Estimates, from a fitted model

Columns: ML-estimated Debye temperature θ_D [K]; ML-estimated elastic modulus [GPa]; ML-estimated polycrystalline bulk modulus [GPa]
Te2MnI | 146 30 24
GeMn₂N₂ (space group I4/mmm, tetragonal) | 473 190 120
HfF2 (space group Fd-3m) | 304 120 100
GaSe4V2 | 279 90 74
YSbF₈ | 309 58 33
LiGeRu₃ | 356 220 200
Na₀.₇₃Ca₀.₂₇Cu₃Ru₄O₁₂ | 530 210 230
Ca₀.₁Pr₀.₉ | 148 36 28